README: all listed values are machine-learned estimates of what the stated method would give and should not be cited as calculations or measurements. Some random noise has been added.

At the ML-estimated HSE06 level, the binding energy for Ag at an interstitial site and O on the Si sublattice side by side in silicon (remark: all defects neutral) is about 1.9 eV.
[ML-estimated HSE06] The pair binding strength (energy by which the neutral pair lies below its separate neutral constituents) for the Sc-on-Zn substitution and the O monovacancy in adjacent positions in the InGaZnO4 lattice is -0.8 eV.
For a single Li interstitial at the Cr3Ge/SiGe(001) interface (remark: an idealized interface), the interface segregation energy (lowest-energy interface site minus semiconductor bulk site) expected from ML-estimated r2SCAN is -0.8 eV.
When a cluster of two B and one S substituted next to a vacancy in Ge is treated with ML-estimated HSE06, the cluster binding energy (isolated neutral vacancy and dopants minus the neutral cluster) is 2.6 eV.
With the ML-estimated HSE06 functional, the binding energy of the added interstitial for the complex formed when interstitial Pt joins a vacant site bordered by four Bi in substitutional positions in silicon (remark: all defects neutral) works out to about 0.8 eV.
Property: bulk-to-interface transfer energy (dopant energy at the best interface site minus that in the semiconductor); system: Te on the Si sublattice at the boundary between Si(001) and a film of La3In (remark: an idealized interface); ML-estimated r2SCAN value: about -3.1 eV.
Entry for an interstitial H atom at the buried interface of ZrGe-covered Si(001) (remark: an idealized interface): ML-estimated r2SCAN segregation energy = -0.9 eV.
ML-estimated r2SCAN predicts the minimum segregation energy (interface minus semiconductor interior, at the most favourable site) for Bi on a host lattice site at the junction of Bi and Si(001) (remark: an idealized interface) to be -1.79 eV.
For the neutral binding energy (referenced to the two isolated neutral defects, positive if pairing is favoured) for a single S interstitial and Te substituting for F side by side in CaF2, the ML-estimated HSE06 value is about 2.4 eV.
What does ML-estimated r2SCAN give for the segregation energy per atom (most stable interface position minus a position inside the semiconductor) of Tm on SiGe(110) with Zn occupying one Si site at the interface (remark: an idealized interface)? -1.54 eV.
The ML-estimated HSE06 binding energy of the added interstitial for a dopant-vacancy complex of composition C3V in germanium with an extra Au atom between lattice sites attached (remark: all defects neutral) is 3.9 eV.
For Si (Fd-3m) containing one O atom in an interstitial position attached to a vacancy whose nearest neighbours include three Bi (remark: all defects neutral), ML-estimated HSE06 gives the binding energy of the added interstitial as 1.20 eV.
For the B interstitial placed at the Gd5Si3-on-Si(111) interface (remark: an idealized interface), the segregation energy (dopant energy at the best interface site minus that inside the semiconductor) at the ML-estimated r2SCAN level of theory is about -3.91 eV.
The ML-estimated r2SCAN+rVV10 functional places the interfacial work of separation for Sn(100)/LiNbO3(11-20) (lithium niobate structure) with B at 8.2 atoms per nm² between film and substrate (remark: this method failed a lab check: a work of adhesion's change between two substrates) at 0.6 J/m².
The ML-estimated HSE06 value of the binding energy (cost of moving the two defects far apart, all species neutral) for Ge substituting for B and the Pt interstitial on neighbouring sites in BN (F-43m) is 1.60 eV.
For reference, the ML-estimated HSE06 binding energy (cost of moving the two defects far apart, all species neutral) for substitutional N on the O site next to the As-on-O substitution in litharge-type SnO is 0.1 eV.
The short answer is that the ML-estimated HSE06 pair dissociation energy (energy needed to split the neutral pair into isolated neutral defects) for a complex of Au substituting for Ge and one Li atom in place of a host Si atom at nearest-neighbour separation in SiGe (F-43m) is 1.4 eV.
For the Fe_i defect and substitutional S on the Si site on neighbouring sites in SiGe, ordered as zinc blende (the real alloy is random), we find the ML-estimated HSE06 binding energy (drop in energy from two distant neutral defects to one neutral pair) to be 0.9 eV.
